amorphous Ta44Bi30La26 oxide | ML-r2SCAN with HSE06's shift (remark: a learned potential made the glass; this method failed a lab check) | predicted Tauc gap 4.1 eV
amorphous Hf69Mo31 oxide | ML-r2SCAN with HSE06's shift (remark: a learned potential made the glass; this method failed a lab check) | predicted Tauc gap 3.9 eV
Sr0.68Zn0.22Zr0.1O1.1 glass | ML-r2SCAN with HSE06's shift (remark: a learned potential made the glass; this method failed a lab check) | predicted Tauc gap 3.8 eV
amorphous Al58Si27Sc15 oxynitride with 50% N | ML-r2SCAN with HSE06's shift (remark: a learned potential made the glass; this method failed a lab check) | predicted Tauc gap 4.4 eV